Neural-network predictions.

At the ML model of the study of adsorption in HSE06 (starting from r2SCAN+rVV10's structures) level, the (001) surface plane of Cu<sub>3</sub>Fe<sub>2</sub>Si<sub>3</sub> (Cmcm) shows a S adsorption energy (HSE06) of -1.3 eV.
According to ML-RPBE, the (210) surface plane of Th<sub>2</sub>Ga<sub>2</sub>B<sub>8</sub>Os<sub>8</sub>Rh (P4<sub>2</sub>/n) has an adsorption energy of atomic hydrogen at the GGA-RPBE level of -0.6 eV.
At the ML model of the study of adsorption in HSE06 (starting from r2SCAN's structures) level, the (10-11) surface of WSeS (P-6m2) shows a CO adsorption energy (HSE06) of -1.3 eV.
According to ML-RPBE, the (001) surface plane of Tm<sub>3</sub>ScS<sub>6</sub> (C2/m) has an adsorption energy of atomic hydrogen at the GGA-RPBE level of 0.8 eV.
At the ML model of the study of adsorption in HSE06 (starting from r2SCAN's structures) level, the (110) surface plane of Hf<sub>8</sub>Y (I4/mmm) shows a H adsorption energy (HSE06) of -1.1 eV.
According to ML-RPBE, the (131) surface of Tb11Pd4In9 (Cmmm) has an adsorption energy of atomic carbon at the GGA-RPBE level of 2.2 eV.
According to an ML model of the study of adsorption in HSE06+D4 (starting from r2SCAN+rVV10's structures), the (21-30) surface plane of CdAlBr<sub>3</sub> (P3m1) has an energy of adsorption of hydrogen from D4-corrected HSE06 of 0.7 eV.
According to ML-RPBE, the (10-12) surface plane of Sc<sub>2</sub>NiPd (P-62c) has an adsorption energy of atomic oxygen at the GGA-RPBE level of -2.5 eV.
According to ML-RPBE, the (110) surface plane of TiMnRuIr (F-43m) has an adsorption energy of atomic sulfur at the GGA-RPBE level of -2.5 eV.
According to ML-DFT (r2SCAN), the (110) surface plane of MoAg<sub>2</sub> (Immm) has a ΔE_F* (r2SCAN) of -1.1 eV.
According to an ML model of the study of adsorption in HSE06 (starting from r2SCAN's structures), the (0001) surface plane of IrGaSn (R-3m) has a H<sub>2</sub>O adsorption energy (HSE06) of -0.3 eV.
At the ML model of the study of adsorption in HSE06 (starting from r2SCAN's structures) level, the (01-12) surface plane of Chevrel phase EuMo<sub>6</sub>S<sub>8</sub> shows a N adsorption energy (HSE06) of 0.9 eV.